# Predictions of a model fitted to DFT for possibly hypothetical materials (not calculations)

crystal, space group, theory, reflectance at 450 nm [%]
monoclinic Ga5Ge2La4, No. 10, ML-DFT (r2SCAN), 48.1
SmO, Fm-3m, ML-DFT (r2SCAN), 64.2